a-HfO2 with a CaCd metal gate, with 2 interfacial O atoms per nm²; ML-DFT-r2SCAN (remark: a learned potential made the glass; this method failed a lab check); eWF 3.42 eV
a-SiO2 with a RhTc metal gate; ML-DFT-r2SCAN (remark: a learned potential made the glass; this method failed a lab check); eWF 4.43 eV
a-HfO2 with a crystalline V3MoC4 metal gate; ML-DFT-r2SCAN (remark: a learned potential made the glass; this method failed a lab check); eWF 4.43 eV
a-Al2O3 with a CrFe metal gate, with 2 interfacial O atoms per nm²; ML-DFT-r2SCAN (remark: a learned potential made the glass; this method failed a lab check); eWF 4.39 eV
a-HfO2 with a Tl metal gate; ML-DFT-r2SCAN (remark: a learned potential made the glass; this method failed a lab check); eWF 3.83 eV
a-ZrO2 with a CaCo metal gate; ML-DFT-r2SCAN (remark: a learned potential made the glass; this method failed a lab check); eWF 3.53 eV
a-Al2O3 with a CoTa metal gate; ML-DFT-r2SCAN (remark: a learned potential made the glass; this method failed a lab check); eWF 3.88 eV
a-HfO2 with a crystalline V3Zr metal gate; ML-DFT-r2SCAN (remark: a learned potential made the glass; this method failed a lab check); eWF 3.59 eV
a-Al2O3 with a crystalline TiTaN2 metal gate, with 4.5 interfacial O atoms per nm²; ML-DFT-r2SCAN (remark: a learned potential made the glass; this method failed a lab check); eWF 5.02 eV
a-HfO2 with a crystalline BaReC2 metal gate; ML-DFT-r2SCAN (remark: a learned potential made the glass; this method failed a lab check); eWF 3.51 eV
a-HfO2 with a crystalline CuSr metal gate; ML-DFT-r2SCAN (remark: a learned potential made the glass; this method failed a lab check); eWF 3.32 eV
Si3Al on amorphous HfO2; ML-DFT-r2SCAN (remark: a learned potential made the glass; this method failed a lab check); eWF 3.49 eV
largely disordered Ag on amorphous SiO2; ML-DFT-r2SCAN (remark: a learned potential made the glass; this method failed a lab check); eWF 4.02 eV
a-Al2O3 with a largely disordered RuNb metal gate; ML-DFT-r2SCAN (remark: a learned potential made the glass; this method failed a lab check); eWF 4.13 eV
crystalline Ti3Zn on amorphous ZrO2 with 7 O/nm² between them; ML-DFT-r2SCAN (remark: a learned potential made the glass; this method failed a lab check); eWF 3.66 eV
a-SiO2 with an Ir3Tc metal gate; ML-DFT-r2SCAN (remark: a learned potential made the glass; this method failed a lab check); eWF 4.72 eV
a-Al2O3 with a VLa metal gate; ML-DFT-r2SCAN (remark: a learned potential made the glass; this method failed a lab check); eWF 3.34 eV
a-ZrO2 with a crystalline W3VC4 metal gate; ML-DFT-r2SCAN (remark: a learned potential made the glass; this method failed a lab check); eWF 4.20 eV
a-HfO2 with a La3Cd metal gate; ML-DFT-r2SCAN (remark: a learned potential made the glass; this method failed a lab check); eWF 3.28 eV
a-HfO2 with a Zn3In metal gate; ML-DFT-r2SCAN (remark: a learned potential made the glass; this method failed a lab check); eWF 3.85 eV
RhTa on amorphous HfO2; ML-DFT-r2SCAN (remark: a learned potential made the glass; this method failed a lab check); eWF 3.94 eV
a-ZrO2 with a BaSi metal gate; ML-DFT-r2SCAN (remark: a learned potential made the glass; this method failed a lab check); eWF 3.56 eV
a-Al2O3 with a crystalline W3YN4 metal gate; ML-DFT-r2SCAN (remark: a learned potential made the glass; this method failed a lab check); eWF 4.08 eV
a-Al2O3 with a Be3Sc metal gate; ML-DFT-r2SCAN (remark: a learned potential made the glass; this method failed a lab check); eWF 3.48 eV
a-SiO2 with a Ru3Be metal gate; ML-DFT-r2SCAN (remark: a learned potential made the glass; this method failed a lab check); eWF 4.39 eV
a-HfO2 with a crystalline Tc3MoN4 metal gate, with 2 interfacial O atoms per nm²; ML-DFT-r2SCAN (remark: a learned potential made the glass; this method failed a lab check); eWF 4.63 eV
a-ZrO2 with a crystalline Hf3YC4 metal gate; ML-DFT-r2SCAN (remark: a learned potential made the glass; this method failed a lab check); eWF 3.64 eV
Ir3Tc on amorphous ZrO2 with 7 O/nm² between them; ML-DFT-r2SCAN (remark: a learned potential made the glass; this method failed a lab check); eWF 5.58 eV
a-SiO2 with a Re3Al metal gate; ML-DFT-r2SCAN (remark: a learned potential made the glass; this method failed a lab check); eWF 4.08 eV
a-ZrO2 with a W3Zr metal gate, with 7 interfacial O atoms per nm²; ML-DFT-r2SCAN (remark: a learned potential made the glass; this method failed a lab check); eWF 3.94 eV
ZrNi3 on amorphous ZrO2; ML-DFT-r2SCAN (remark: a learned potential made the glass; this method failed a lab check); eWF 4.00 eV
a-ZrO2 with a crystalline Zr3Sc metal gate, with 4.5 interfacial O atoms per nm²; ML-DFT-r2SCAN (remark: a learned potential made the glass; this method failed a lab check); eWF 3.47 eV